Rough figures, taken from calculations and perturbed at random

approximate HSE predicts that Mg on Hf's site next to Ta on Hf's site in HfZrO4 in Pc (an ordered alloy) has a binding energy (positive if they attract) (Mg_Hf(-2) + Ta_Hf(+1) → Mg_Hf–Ta_Hf(-1)) of 0.41 eV. approximate HSE predicts that Br diffusing interstitially in β-trisilicon tetranitride (q=+1) has a migration barrier (along [0 0 1]) of 0.41 eV.